A fitted model's guesses for real and hypothetical materials (not calculations):

crystal & space group & case & theory & result \\
\hline
Be2Si2AsP3 & C2, #5 & hydrogen at an interstitial site & ML-r²SCAN, against HSE06's band edges & energy separation between the deepest defect level and the nearest band edge 0.55 eV \\
Ag2SrUSe4 & P2/m & - & ML-r²SCAN+rVV10 & c-axis electron effective mass 3.6 m_e \\
MoWMg2N4 & Pm, #6 & - & ML-r2SCAN & degree of spin polarisation at the Fermi energy 6 % \\
PdAg4Se5 & R-3c, #167 & - & ML-r2SCAN & imaginary part of the interband dielectric function at 2 eV 7.8 \\